Crystal; Symmetry; System; Method; Remark; Result
Ti-ended Ti2AlN (0001) covered by Bi (0001); -; -; ML-r2SCAN+rVV10; this method failed a lab check; min(W_sep, 2γ_metal) 0.60 J m-2
Sc4PTe2Se; No. 10; -; ML-r2SCAN+rVV10; -; spectral reflectance R(λ) at 550 nm 28.7 %
Sc6Nb2AsRh4; No. 164; -; ML-DFT (r2SCAN); -; real part of the dielectric function at 633 nm -2.0
Zr3Al4In6O20 (zirconium aluminum indium oxide); No. 143; zirconium interstitial (Zr_i); ML-r2SCAN with HSE06 band edges; further charges may be stable; (+/0) thermodynamic transition level below the conduction band edge 0.44 eV